ML-DFT-r2SCAN gives the (20-1) face of Na2MgHfSi4O12 [C2] a surface formation energy of 1.38 J/m^2.

ML-DFT-r2SCAN predicts that the (211) surface of BaSc4Si5O17 [P21/m] has a surface formation energy of 1.24 J/m^2.

ML-DFT-r2SCAN gives the (001) face of Ca8Pd2Au [Cm] a surface formation energy of 0.52 J/m^2.

ML-r²SCAN+U gives the (0001) face of SrLa4Ti4WO18 [P-3c1] a surface formation energy of 0.99 J/m^2.

ML-DFT-r2SCAN gives the (111) face of BaTi(PO4)2 [C2/m] a surface formation energy of 0.70 J/m^2.

ML-DFT-r2SCAN predicts that the (100) face of HfGe4Bi5 [Pmm2] has a surface formation energy of 0.33 J/m^2.

ML-r²SCAN+rVV10 predicts that the (010) face of Ca4LiAsSe2 [Cm] has a surface formation energy of 0.79 J/m^2.

ML-DFT-r2SCAN predicts that the (010) surface of Ba2CaAlO4F [Ima2] has a surface formation energy of 0.86 J/m^2.